ML-DFT-r2SCAN gives Ce1 Sn1 Ta1 (Pnma, No. 62) a highest spin moment in any atom-centred sphere of 0.95 Bohr magnetons. ML-DFT-r2SCAN gives Ge10 Hf2 Se12 Zn1 (P4/mmm, No. 123) an elastic stiffness constant C66 of 54.8 GPa. ML-r2SCAN+rVV10 predicts that I4/mcm W₂B(001) grown on P4₂/nmc ZrO₂(100) has an interface dipole potential of 2.46 eV. ML-DFT-r2SCAN gives Ga6 In1 Ir1 (P4/mmm, No. 123) an interband ε2 at 1.25 eV of 45.5. ML-DFT-r2SCAN gives ordered Sn₀.₂₅Ge₀.₂₅Si₀.₅ (I4̄2d, No. 122) (for T = 300 K) a median group velocity vg of the heat carriers of 2.86 km/s. ML-DFT-r2SCAN predicts that Ga5 La5 Pt2 (C2/m, No. 12) has a density of states at the Fermi level with spin-orbit coupling of 0.71 per eV per atom. ML-DFT-HSE06 predicts that Ga2 Ni6 O9 (R3̄, No. 148) has an energetic preference for ferromagnetism over the lowest-lying alternative ordering of -61 meV per magnetic atom. ML-DFT-HSE06 predicts that an iodine-on-oxygen substitution in C₂₃H₁₄O₃ (P1̄, No. 2) (remark: further charges may be stable) has an acceptor level (0/-1) below Ec of 0.15 eV. ML-r2SCAN, against HSE06's band edges gives a hydrogen interstitial in Ag3 S3 Se1 Ta1 (Cmc2₁, No. 36) an ionisation energy of the defect's deepest level with respect to the closer band edge of 1.16 eV. ML-r2SCAN+rVV10 with HSE06 band edges predicts that P6₃mc InN(0001)A on top of Fm3̄m PbO(100) has a conduction band step from PbO to InN of -1.24 eV. ML-r2SCAN+rVV10 predicts that Cu2 Li4 S6 Se2 Te1 U3 (C2, No. 5) has a Fermi-level spin polarization of 100 %. ML-r2SCAN+rVV10 predicts that NbRh2 (P4/mmm) has a magnetization M of 0.000 μB per atom. ML-r2SCAN+U gives Mg4 Ni1 O24 Pt3 S8 (Amm2, No. 38) a longitudinal speed of sound of 4.75 km/s. ML-r2SCAN+rVV10 shifted to the HSE06 gap gives H2 Na1 Pt1 Rb1 (R3m, No. 160) an Abbe number of 8.1. ML-r2SCAN+U predicts that La1 Mo2 O6 (P1, No. 1) has a bulk modulus (K) of 127 GPa. ML-DFT-r2SCAN gives Cu5 Mo1 Ti6 (Immm, No. 71) a luminous transmittance of a 10 nm thick film of 22.2 %. ML-DFT-r2SCAN gives Li2InFe12Co6Ge12 (P-6m2) a maximum on-site magnetic moment of 2.61 Bohr magnetons. ML-DFT-r2SCAN gives Al1 Pd5 Zn2 (I4/mmm, No. 139) an elastic stiffness constant C13 of 158 GPa. ML-DFT-r2SCAN predicts that N1 Te3 Y3 (P2₁/c, No. 14) has an n-type DOS effective mass of 2.18 m₀. ML-DFT-r2SCAN predicts that Ba2 Ge4 Rh1 Y3 (P4̄m2, No. 115) has a real part of the dielectric constant at a wavelength of 633 nm of 4.0. ML-r2SCAN+U predicts that B4 Br1 Ce1 H2 O8 (Cc, No. 9) has a zone-center wavenumber νLO of the highest longitudinal mode of 3750 cm⁻¹. ML-DFT-r2SCAN gives Ca6 F1 N1 Si2 (Fm3̄m, No. 225) a speed of sound (transverse waves) of 4.32 km/s. ML-DFT-r2SCAN gives Bi1 Eu1 Te5 Ti1 (Cmc2₁, No. 36) an energetic preference for ferromagnetism over the lowest-lying alternative ordering of 0 meV per magnetic atom. ML-DFT-r2SCAN gives Ir2 N1 Zr4 (Fd3̄m, No. 227) a cohesive energy with SOC of 6.89 eV/atom.